Machine-learning estimates, not calculations

formula, system, method, binding energy (positive if they attract) (v_O(+2) + Cu_i(+2) → v_O–Cu_i(+4)) [eV]
m-hafnium oxide, oxygen vacancy neighboring copper in an interstitial position, ML-estimated HSE06, -0.62